Estimates, from a fitted model

Ce1.5La0.5MnGeS6 has an ML-estimated high-frequency relative permittivity that is 6.3.

Bi6FeS6Te4 has an ML-estimated thermal conductivity that is 0.0058 W/(cm K).